Ag(C5H5N)(OCN) (P212121)
functional: ML-DFT-r2SCAN
electronic dielectric permittivity ε_el (r2SCAN meta-GGA): 3.07

ordered Sc0.25Al0.75N (P3m1)
functional: ML-DFT-r2SCAN
high-frequency dielectric constant: 4.89

Sr4ScHO5 (I-4)
functional: ML-HSE06, on the structure from r²SCAN
HSE06 electronic dielectric constant: 3.42

NaMnO2 (Cmcm)
functional: ML-DFT-r2SCAN
electronic dielectric permittivity ε_el (r2SCAN meta-GGA): 4.03

K3Sb (Fm-3m)
functional: ML-DFT-r2SCAN
high-frequency dielectric constant: 6.07

KCuO2 (Cmcm)
functional: ML-DFT-r2SCAN
electronic dielectric permittivity ε_el (r2SCAN meta-GGA): 3.65

Ba4Hf2Ag4HgS11 (P63/mmc)
functional: ML-DFT-HSE06
high-frequency dielectric constant: 6.22

CeAgInNbO6 (F-43m)
functional: ML-DFT-HSE06
high-frequency dielectric constant: 4.77

InAl2As3 (Imm2)
functional: ML-DFT-r2SCAN
electronic dielectric permittivity ε_el (r2SCAN meta-GGA): 9.2

AlBO3 (I-4m2)
functional: ML-DFT-r2SCAN
electronic dielectric permittivity ε_el (r2SCAN meta-GGA): 3.07

CaAs2O4 (Pmmn)
functional: ML-DFT-r2SCAN
electronic dielectric permittivity ε_el (r2SCAN meta-GGA): 3.43

Tl2WO6 (P321)
functional: ML-DFT-r2SCAN
electronic dielectric permittivity ε_el (r2SCAN meta-GGA): 6.34

LiLuF4 (Pbcn)
functional: ML-DFT-r2SCAN
high-frequency dielectric constant: 2.27

Sr6NiFeO8 (P4/mmm)
functional: ML-DFT-HSE06
high-frequency dielectric constant: 3.87

SnS3 (P-421m)
functional: ML-r²SCAN and r²SCAN+rVV10
high-frequency dielectric constant: 7.53

KCdScCl6 (P-31c)
functional: ML-r²SCAN and r²SCAN+rVV10
high-frequency dielectric constant: 2.82